Neural-network predictions for real and hypothetical materials (not calculations).

ML-r2SCAN with HSE06 band edges gives Ta on W's site in Ag6W3O8(TeO3)4 (space group C2/c) (remark: further charges may be stable) an ε(0/1-) − E<sub>v</sub> of 0.87 eV. an ML model of a dielectric-dependent hybrid+SOC predicts that a β-Al<sub>0.5</sub>In<sub>0.5</sub>GaO<sub>3</sub>/β-(Al<sub>0.75</sub>Ga<sub>0.25</sub>)<sub>2</sub>O<sub>3</sub> heterostructure, (010) orientation, at the in-plane lattice constant of β-Al<sub>0.75</sub>Ga<sub>1.25</sub>O<sub>3</sub> (remark: this method failed a lab check) has a conduction band offset (β-Al<sub>1.5</sub>Ga<sub>0.5</sub>O<sub>3</sub> relative to β-Al<sub>0.5</sub>In<sub>0.5</sub>GaO<sub>3</sub>) of 1.74 eV. ML-HSE06 predicts that MgTlGaSe<sub>2</sub>O<sub>2</sub> (space group P-3m1) has an estimated VBM–CBM gap of 0.83 eV. ML-r2SCAN+rVV10 with HSE06 band edges gives the AcOCl(001) [P4/nmm]/SnSe(010) [Cmcm] interface a valence band offset (AcOCl relative to SnSe) of -3.29 eV. ML-r²SCAN predicts that CsNO<sub>3</sub> (space group Pa-3) (temperature: 300) has a r2SCAN-BTE orientationally averaged lattice thermal conductivity at 300 K in the isotopically pure limit of 0.66 W m⁻¹ K⁻¹. ML-r2SCAN+rVV10 predicts that non-crystalline LaBO<sub>x</sub>N<sub>y</sub> (La:B = 73:27, O:N = 23:77) (remark: a learned potential made the glass) has a formation energy E<sub>f</sub> of -2.02 eV atom⁻¹. ML-r²SCAN predicts that Ta<sub>3</sub>Sc on a-SiO<sub>2</sub> (remark: a learned potential made the glass) has a work of separation W<sub>sep</sub> without relaxation of 3.25 J/m2. ML-r²SCAN gives amorphous Si48La29Sr23 oxynitride with 34% N (remark: a learned potential made the glass) an energy of formation of -2.60 eV atom⁻¹. ML-r²SCAN predicts that Ag3Ta on amorphous Al2O3 (remark: a learned potential made the glass; this method failed a lab check) has a Φ<sub>m</sub>,eff of 4.01 eV. ML-r2SCAN+rVV10 gives the MgAu(110) [Pm-3m]/HoHg(100) [Pm-3m] interface (remark: this method failed a lab check) a work of separation (WoS) of 2.44 J/m2. ML-r2SCAN+rVV10 gives Li<sub>3</sub>In<sub>2</sub>GaI<sub>12</sub> (space group P2<sub>1</sub>/c) an electron effective mass m* of 1.72 m_e. ML-r²SCAN gives non-crystalline Si<sub>0.48</sub>La<sub>0.33</sub>Ti<sub>0.19</sub>O<sub>1.835</sub> (remark: a learned potential made the glass) an estimated E<sub>g</sub> including tail states of 3.49 eV.